crystal; symmetry; case; functional; remark; result
amorphous Sr95Ag5 oxide; -; -; ML-r2SCAN with HSE06's shift; "a learned potential made the glass; this method failed a lab check"; predicted Tauc optical gap 3.23 eV
tetragonal ZrS (001) on L12 HfIr3 (111); -; -; ML-r2SCAN+rVV10; this method failed a lab check; work of separation W_sep 2.56 J/m²
hexagonal TaS2 (0001) on tetragonal AlInAs2 (112) [zincblende (110)], lattice match 2; -; -; ML-r2SCAN+rVV10; this method failed a lab check; work of separation W_sep 0.39 J/m²
monolayer GaSe on Pd(111); -; -; ML-r2SCAN+rVV10; -; unrelaxed work of separation W_sep 1.13 J/m²
In0.6875Al0.25Ga0.0625As/In0.25Ga0.75As heterostructure on a (001) GaAs substrate; -; -; ML-HSE06 with spin–orbit coupling; this method failed a lab check; conduction band discontinuity ΔEc (positive if higher in the second layer) -0.01 eV
ZrTa2ReOsB2; Amm2; (110)-oriented surface; ML-r2SCAN; -; WF 4.16 eV
zirconium telluride (ZrTe2); P-3m1; neutral vacancy on the tellurium sublattice (VTe), tellurium-rich environment; ML-r2SCAN+rVV10; -; ΔEf 2.87 eV
monolayer phosphorene on PdTe2; -; -; ML-r2SCAN+rVV10 with HSE06 band edges; this method failed a lab check; Schottky barrier height for electrons 0.79 eV
Mg6In2As2Te5; R-3m; -; ML-r2SCAN; -; r2SCAN high-frequency relative permittivity 9.5
strontium magnesium copper arsenide (Sr3Mg2Cu2As4); P-3m1; silver on the magnesium site (AgMg), optimal growth conditions for forming the defect; ML-r2SCAN with HSE06 band edges; further charges may be stable; formation energy with the Fermi level at midgap -0.10 eV
titanium chromium nitride (TiCrN2); R-3m; (10-14)-oriented surface; ML-BEEF-vdW, on RPBE's structures; -; BEEF-vdW adsorption energy of OH -0.70 eV
Sc4BiSbTe2; P2/m; -; ML-HSE06; -; predicted bandgap energy 0.00 eV
P-3m1 CaCd2As2(0001) on Pm-3m BaSnO3(110), fit 4; -; -; ML-r2SCAN+rVV10; this method failed a lab check; work of separation W_sep 0.83 J/m²
Hg0.5625Cd0.4375Te/CdSe0.375Te0.625 heterostructure on a (001) CdTe substrate; -; -; ML-HSE06 with spin–orbit coupling; this method failed a lab check; conduction band discontinuity ΔEc (positive if higher in the second layer) 0.39 eV
amorphous Co–Zr–Ta–B alloy (59 at.% Co, 15 at.% Zr, 10 at.% Ta and 16 at.% B); -; -; ML-r2SCAN; a learned potential made the glass; ρ 9.28 g/cm^3
BaSr2Pt9 intermetallic; R-3m; -; ML-PBEsol; -; formation energy from the elements -0.68 eV atom⁻¹